{"compound": "rhombohedral CaSeO3 (calcium selenite)", "space_group": "R3c, no. 161", "method": "ML-r2SCAN+U", "K0 [GPa]": 46}